These calculated values have been blurred a little, so none is exact

* AlAs, interstitial Br diffusion, 1- charge state: approximate DFT-r2SCAN three-dimensional migration energy 0.45 eV
* Y2O3 [Ia-3], F migration by the vacancy mechanism, bixbyite, on O's site, paired with a vacancy of O, charge +1: approximate DFT-r2SCAN three-dimensional migration energy 1.64 eV